Machine-learning estimates, not calculations

## hexagonal La2O3 (space group P-3m1), N on O's site next to interstitial Mn
ML-predicted HSE06 hybrid DFT results
binding energy (positive if they attract) (N_O(+3) + Mn_i(+3) → N_O–Mn_i(+6)): -0.38 eV

## α-Al2O3 (space group R-3c), As on Al's site next to Ga on Al's site
surrogate HSE06 hybrid DFT results
binding energy (positive if they attract) (between neutral defects): -0.01 eV